## AlIrIn₄ in C2/m
ML-DFT-r2SCAN results
real part of the dielectric function at 633 nm: -2

## AgPtPd₂ in R-3m
ML-DFT-r2SCAN results
real part of the dielectric function at 633 nm: -13

## AuPd₃Mg₄ in R-3m
ML-DFT-r2SCAN results
real part of the dielectric function at 633 nm: -11

## Y2Al2Ge2C in I4/mmm
ML-DFT-r2SCAN results
real part of the dielectric function at 633 nm: 7